Machine-learning estimates, not calculations

Pm-3m NiAl(111) on Fm-3m Au(111) / estimated r2SCAN+rVV10 / work of separation 2.9 J/m²